Machine-learning estimates, not calculations

surrogate r2SCAN+rVV10 gives Fm-3m Au(110) on P6322 Ni3N(11-21) an interfacial work of separation of 2.76 J/m².

surrogate r2SCAN+rVV10 predicts that HfH₂ (101) deposited on VN (100) has an interfacial work of separation of 2.52 J/m².

surrogate r2SCAN+rVV10 predicts that P63/mmc TiSe(10-10) on Fm-3m NiSi2(111) has an interfacial work of separation of 1.3 J/m².

surrogate r2SCAN+rVV10 predicts that LaRu₂ (100) deposited on Ti₂AlC (0001) has an interfacial work of separation of 3.95 J/m².

surrogate r2SCAN+rVV10 predicts that Fm-3m Pt(100) on P-3m1 AgScSe2(10-12) (remark: this method failed a lab check: work of separation) has an interfacial work of separation of 2.11 J/m².

surrogate r2SCAN+rVV10 gives ScAl₃ (100) deposited on ZnGa₂O₄ (100) (remark: this method failed a lab check: work of separation) an interfacial work of separation of 2.92 J/m².

surrogate r2SCAN+rVV10 gives TaTe₄ (100) deposited on ThNiSn (110) (remark: this method failed a lab check: work of separation) an interfacial work of separation of 1.25 J/m².

surrogate r2SCAN+rVV10 gives NdMg₂ (111) deposited on 6H SiC (0001)B (remark: this method failed a lab check: work of separation) an interfacial work of separation of 3.83 J/m².

surrogate r2SCAN+rVV10 gives Ti₃O (0001) deposited on SrO (100) (remark: this method failed a lab check: work of separation) an interfacial work of separation of 1.3 J/m².

surrogate r2SCAN+rVV10 predicts that CoPt (100) deposited on Ti₅Si₃ (10-11) has an interfacial work of separation of 4.89 J/m².

surrogate r2SCAN+rVV10 gives Ni (100) deposited on Ir₃Ge₇ (110) an interfacial work of separation of 3.75 J/m².

surrogate r2SCAN+rVV10 gives Pm-3m NiAl(110) on I41/amd Sn(100) an interfacial work of separation of 1.61 J/m².

surrogate r2SCAN+rVV10 gives Sn (100) deposited on Ti₂GaN (10-10) an interfacial work of separation of 1.51 J/m².

surrogate r2SCAN+rVV10 predicts that P63/mmc MnAs(10-11) on P6/mmm ScB2(11-20) has an interfacial work of separation of 2.69 J/m².

surrogate r2SCAN+rVV10 gives Lu (10-10) deposited on SrNbO₃ (010) an interfacial work of separation of 2.4 J/m².

surrogate r2SCAN+rVV10 gives Fm-3m Rh(111) on Fm-3m NdS(100) an interfacial work of separation of 2.8 J/m².

surrogate r2SCAN+rVV10 predicts that Fddd TiSi2(001) on Fm-3m Ag(110) has an interfacial work of separation of 2.24 J/m².

surrogate r2SCAN+rVV10 predicts that P63mc CdBr2(0001) [4H polytype] on Pmc21 AlInN2(110) [wurtzite (10-10)] has an interfacial work of separation of 0.37 J/m².

surrogate r2SCAN+rVV10 gives LuRh₂ (111) deposited on Ta₄AlC₃ (0001) an interfacial work of separation of 5.33 J/m².

surrogate r2SCAN+rVV10 predicts that Ac (111) deposited on ScAl₃ (100) has an interfacial work of separation of 2.13 J/m².

surrogate r2SCAN+rVV10 predicts that LaRh (010) deposited on ZnSb (010) (remark: this method failed a lab check: work of separation) has an interfacial work of separation of 1.54 J/m².

surrogate r2SCAN+rVV10 gives Fm-3m Co2FeSi(111) on Pm-3m YAg(111) an interfacial work of separation of 3.86 J/m².

surrogate r2SCAN+rVV10 gives Fe (110) deposited on Bi₂O₂S (021) (remark: this method failed a lab check: work of separation) an interfacial work of separation of 1.67 J/m².

surrogate r2SCAN+rVV10 gives Zr₅Te₆ (10-11) deposited on Ru (0001) an interfacial work of separation of 2.17 J/m².